Approximate values from a learned model.

When Ni (001)/WC-terminated W2C (110) (ζ-Fe2N type) is calculated with ML-r2SCAN+rVV10 (remark: this method failed a lab check), the work of separation (WoS) is 4.61 J m-2. When R3m MoS2(0001) on Fddd Sc2S3(001) is calculated with ML-r2SCAN+rVV10 with HSE06 band edges, the valence band discontinuity ΔEv (positive if higher in MoS2) is 0.05 eV.